fcc Au(100) on tetragonal ZnCN$_2$(110) / ML-r2SCAN+rVV10 with HSE06 band edges (remark: this method failed a lab check) / barrier height Φ$_{Bn}$: 3.08 eV
La2Pd2O7 [Fd-3m] / ML-HSE06 / predicted band gap: 1.95 eV
monolayer MoSSe (S side down) contacted by Sc(0001) / ML-r2SCAN+rVV10 / work per unit area to rigidly separate the interface: 3.03 J/m²
Co in Ru at 800 K / ML-r²SCAN / free energy of grain boundary segregation: -0.33 eV
AlPS$_4$ [P$\bar{1}$] / ML-r2SCAN+rVV10 (remark: without LO-TO splitting) / highest Γ-point phonon frequency: 616 cm⁻¹
amorphous silicon bismuth oxynitride (Bi/(Si+Bi) = 0.34, N/(N+O) = 0.5) / ML-r2SCAN with HSE06's shift (remark: a learned potential made the glass; this method failed a lab check) / predicted band gap energy by the Tauc method: 3.36 eV
film of tetragonal Li$_2$CN$_2$(101) on rhombohedral MoS$_2$(0001) / ML-r2SCAN+rVV10 with HSE06 band edges / band offset VBM(film) − VBM(substrate): 0.24 eV
La3PaSe7 [P-1] / ML-r²SCAN / high-frequency relative permittivity: 7.64
monolayer WSSe (S side down) contacted by Al(110) / ML-r2SCAN+rVV10 with HSE06 band edges (remark: this method failed a lab check) / barrier height Φ$_{Bn}$: 0.31 eV
Ag$_2$MgGeSe$_4$ [Pna2$_1$], temperature: 300 K / ML-r²SCAN / k$_L$ (no isotope scattering): 0.45 W/mK
a-Te$_{0.89}$Se$_{0.11}$ / ML-r2SCAN+D3 (remark: a learned potential made the glass) / energy of formation per atom: 0.11 eV atom⁻¹
Fe2AlVO6 [C2/c], (001) surface, from the bulk band edges / ML-r2SCAN+U / IP: 5.13 eV
Rb$_3$AgO$_3$ [P$\bar{1}$], migration of the O vacancy, ion charge: -2, path: the easiest / ML-HSE06 on a learned potential's paths / migration barrier E$_m$: 0.96 eV
amorphous Mg73Al27 oxide / ML-r²SCAN (remark: a learned potential made the glass) / predicted bandgap energy with band tails included: 3.46 eV
film of hexagonal CdS(11$\bar{2}$0) on cubic Lu$_2$O$_3$(100) / ML-r2SCAN+rVV10 with HSE06 band edges / band offset VBM(film) − VBM(substrate): 0.95 eV
MgGa$_4$GeF$_{12}$ [C2/m], temperature: 300 K / ML-r²SCAN / k$_L$ (no isotope scattering): 1.43 W/mK